* TiCuAg2 (P4/nmm): ML-r2SCAN permittivity at 633 nm (ε1) -12
* Nb18Ga3Fe2Cu (P-31m): ML-r2SCAN permittivity at 633 nm (ε1) -8
* Ca3FeSi3 (C2/m): ML-r2SCAN permittivity at 633 nm (ε1) 7
* Ga3RhCu2In3 (P-62m): ML-r2SCAN permittivity at 633 nm (ε1) -19